Q: What does ML-r²SCAN+rVV10 give for Ba1 Ca1 O1 Sb2 Sr2 (I4mm)?
A: The phonon band center is 135 cm^-1.